Machine-learning estimates, not calculations

estimated r2SCAN+rVV10 predicts that cubic HfRu(110)/TaN(10-10) [P-6m2] has a work of separation of 3.18 J/m².
estimated r2SCAN+rVV10 gives tetragonal MgF₂(101)/rhombohedral AgScO₂(0001) a work of separation of 0.37 J/m².